2L-InCl3 was studied in ML-r2SCAN+rVV10 (remark: this method failed a lab check), where its work of separation W_sep equals 0.170 J m-2.
2L-Mn2SbTe2 was studied in ML-r2SCAN+rVV10 (remark: this method failed a lab check), where its work of separation W_sep equals 0.441 J m-2.
2L-Li3TeO3(OH) was studied in ML-r2SCAN+rVV10 (remark: this method failed a lab check), where its work of separation W_sep equals 0.290 J m-2.
2L-TaPd2Te2 was studied in ML-r2SCAN+rVV10 (remark: this method failed a lab check), where its work of separation W_sep equals 0.374 J m-2.
bilayer TaF4 was studied in ML-r2SCAN+rVV10 (remark: this method failed a lab check), where its work of separation W_sep equals 0.444 J m-2.
2L-ReBr2 was studied in ML-r2SCAN+rVV10 (remark: this method failed a lab check), where its work of separation W_sep equals 0.236 J m-2.
Within ML-r2SCAN+rVV10, 2L-WS2 (remark: this method failed a lab check) is found to have a work of separation W_sep of 0.344 J m-2.
2L-AgInP2Se6 was studied in ML-r2SCAN+rVV10 (remark: this method failed a lab check), where its work of separation W_sep equals 0.266 J m-2.
Within ML-r2SCAN+rVV10, 2L-CrCl(OH)2 (remark: this method failed a lab check) is found to have a work of separation W_sep of 0.644 J m-2.
bilayer CoCl2 was studied in ML-r2SCAN+rVV10 (remark: this method failed a lab check), where its work of separation W_sep equals 0.207 J m-2.
Within ML-r2SCAN+rVV10, 2L-VGeTe3 (remark: this method failed a lab check) is found to have a work of separation W_sep of 0.299 J m-2.
Within ML-r2SCAN+rVV10, 2L-CaTiBr6 (remark: this method failed a lab check) is found to have a work of separation W_sep of 0.209 J m-2.
Within ML-r2SCAN+rVV10, 2L-GeO2 (remark: this method failed a lab check) is found to have a work of separation W_sep of 0.398 J m-2.
bilayer MgIn2Se4 was studied in ML-r2SCAN+rVV10 (remark: this method failed a lab check), where its work of separation W_sep equals 0.256 J m-2.
Within ML-r2SCAN+rVV10, 2L-Zn2Ga2Se5 (remark: this method failed a lab check) is found to have a work of separation W_sep of 0.307 J m-2.
Within ML-r2SCAN+rVV10, 2L-TaBiO4 (remark: this method failed a lab check) is found to have a work of separation W_sep of 0.461 J m-2.
Within ML-r2SCAN+rVV10, 2L-Mg2Tl2Te5 (remark: this method failed a lab check) is found to have a work of separation W_sep of 0.292 J m-2.
2L-MoBr3 was studied in ML-r2SCAN+rVV10 (remark: this method failed a lab check), where its work of separation W_sep equals 0.212 J m-2.
bilayer AgGa2S2O6F6 was studied in ML-r2SCAN+rVV10 (remark: this method failed a lab check), where its work of separation W_sep equals 0.269 J m-2.
2L-CaAgP2S6 was studied in ML-r2SCAN+rVV10 (remark: this method failed a lab check), where its work of separation W_sep equals 0.237 J m-2.
bilayer AgAlAs2Se6 was studied in ML-r2SCAN+rVV10 (remark: this method failed a lab check), where its work of separation W_sep equals 0.271 J m-2.
Within ML-r2SCAN+rVV10, 2L-MgC4H2O4(H2O)2 (remark: this method failed a lab check) is found to have a work of separation W_sep of 0.573 J m-2.
2L-AgGeN2H3 was studied in ML-r2SCAN+rVV10 (remark: this method failed a lab check), where its work of separation W_sep equals 0.398 J m-2.